ML estimates for known or invented materials.

ML-r2SCAN+rVV10 with HSE06 band edges predicts that Pd(100) (Fm-3m) on a ZnV2O6(001) (C2/m) substrate (remark: this method failed a lab check) has an n-type Schottky barrier of 1.04 eV.